# Estimates from a network trained on simulations for possibly hypothetical materials

Ge45As55 glass (at.%) | ML-r2SCAN with HSE06's shift (remark: a learned potential made the glass; this method failed a lab check) | predicted optical band gap (Tauc) 0.6 eV
(SiO2)0.346(CaO)0.313(Al2O3)0.117(GeO2)0.223 glass | ML-r2SCAN with HSE06's shift (remark: a learned potential made the glass; this method failed a lab check) | predicted optical band gap (Tauc) 5.4 eV
Ta16Mg10Se74 glass (at.%) | ML-r2SCAN with HSE06's shift (remark: a learned potential made the glass; this method failed a lab check) | predicted optical band gap (Tauc) 1.7 eV
amorphous Se36Hf11Te53 | ML-r2SCAN with HSE06's shift (remark: a learned potential made the glass; this method failed a lab check) | predicted optical band gap (Tauc) 0.8 eV
amorphous Ti80Hf20 oxide | ML-r2SCAN with HSE06's shift (remark: a learned potential made the glass; this method failed a lab check) | predicted optical band gap (Tauc) 4.1 eV
(HfO2)0.577(Al2O3)0.227(SrO)0.196 glass | ML-r2SCAN with HSE06's shift (remark: a learned potential made the glass; this method failed a lab check) | predicted optical band gap (Tauc) 5.7 eV
Zr0.65Y0.32Hf0.03O0.998N0.561 glass | ML-r2SCAN with HSE06's shift (remark: a learned potential made the glass; this method failed a lab check) | predicted optical band gap (Tauc) 3.3 eV
In31Mg27Te29S13 glass (at.%) | ML-r2SCAN with HSE06's shift (remark: a learned potential made the glass; this method failed a lab check) | predicted optical band gap (Tauc) 1.3 eV